# Output of a DFT surrogate for materials that may not exist

Calculations on BaRaSrGa2S6 (space group P3) with ML-r2SCAN and r2SCAN+rVV10 yield a clamped-ion dielectric permittivity ε(∞) of 4.82.
Calculations on Rb5TiO5H (space group P-1) with ML-HSE06 yield a clamped-ion dielectric permittivity ε(∞) of 2.59.
Calculations on GeO (space group P21/m) with ML-r2SCAN and r2SCAN+rVV10 yield a clamped-ion dielectric permittivity ε(∞) of 6.66.
With ML-r2SCAN, we obtain for Rb2TiSnW2O8(AsO4)2 (space group P1) an optical dielectric constant calculated with r2SCAN of 3.24.
Calculations on double perovskite NbGaCa2O6 with ML-r2SCAN yield an optical dielectric constant calculated with r2SCAN of 4.43.
With ML-HSE06, we obtain for HgRb2O2 (space group I4/mmm) a clamped-ion dielectric permittivity ε(∞) of 2.85.
Calculations on GaScY3N5 (space group R32) with ML-r2SCAN yield an optical dielectric constant calculated with r2SCAN of 8.02.
Calculations on Hg2O (space group P-42_1c) with ML-HSE06 yield a clamped-ion dielectric permittivity ε(∞) of 7.66.
Calculations on V2MgO6 (space group Pbca) with ML-HSE06 yield a clamped-ion dielectric permittivity ε(∞) of 4.15.
With ML-HSE06, we obtain for NASICON-type RbSn2P3O12 a clamped-ion dielectric permittivity ε(∞) of 2.64.
With ML-PBEsol+U, we obtain for Ru2Sr5O12 (space group P6/m) a clamped-ion dielectric permittivity ε(∞) of 7.08.
With ML-r2SCAN, we obtain for ordered ZnSn0.5Si0.5P2 (space group I-4) an optical dielectric constant calculated with r2SCAN of 10.0.
Calculations on C3H8NaO6P (space group P2_1/c) with ML-HSE06, on the structure from r2SCAN yield an ε_∞ (HSE06) of 2.30.
With ML-r2SCAN+rVV10 and HSE06, we obtain for CoRb6Se4 (space group P6_3mc) a clamped-ion dielectric permittivity ε(∞) of 3.62.
Calculations on MoBaO4 (space group Pna2_1) with ML-r2SCAN+U yield a clamped-ion dielectric permittivity ε(∞) of 3.31.
Calculations on WBaGeO6 (space group P312) with ML-r2SCAN and HSE06 yield a clamped-ion dielectric permittivity ε(∞) of 3.64.